Machine-learning estimates, not calculations

compound & symmetry & system & method & remark & result \\
\hline
4H-silicon carbide & - & ($\mathrm{Zn_{C}}$ + $\mathrm{C_{Si}}$) complex & estimated hybrid DFT (HSE06) & shallow levels aren't counted & (-1/-2) charge transition level above the VBM 2.14 eV \\
magnesium oxide (MgO) & - & ($\mathrm{Li_{i}}$ + $\mathrm{Be_{Mg}}$) complex & ML-estimated hybrid DFT (HSE06) & shallow levels aren't counted & acceptor ionization energy (0/-1) 6.42 eV \\
baddeleyite-type hafnium oxide & - & ($\mathrm{Y_{Hf}}$ + $\mathrm{In_{Hf}}$) complex & estimated hybrid DFT (HSE06) & shallow levels aren't counted & (+1/0) charge transition level above the VBM 0.28 eV \\
zircon-type hafnium silicate & - & ($\mathrm{Na_{Hf}}$ + $\mathrm{Ag_{Si}}$) complex & estimated hybrid DFT (HSE06) & shallow levels aren't counted & (-3/-4) charge transition level above the VBM 2.38 eV \\
wurtzite BeO & P63mc & Ca on Be's site next to Nb on Be's site & surrogate hybrid DFT (HSE06) & shallow levels aren't counted & (-3/-4) charge transition level above the VBM 9.44 eV \\
germanium (Ge) & - & ($\mathrm{Cr_{i}}$ + $\mathrm{As_{Ge}}$) complex & estimated hybrid DFT (HSE06) & shallow levels aren't counted & (+1/0) charge transition level above the VBM 0.72 eV \\
calcium fluoride (CaF$_2$) & Fm$\bar{3}$m, #225 & ($\mathrm{Na_{Ca}}$ + $\mathrm{N_{F}}$) complex & ML-predicted hybrid DFT (HSE06) & shallow levels aren't counted & (+3/+2) charge transition level above the VBM 0.57 eV \\
α-Al2O3 & R-3c & Se on O's site next to interstitial F & ML-predicted hybrid DFT (HSE06) & shallow levels aren't counted & (+4/+3) charge transition level above the VBM 0.04 eV \\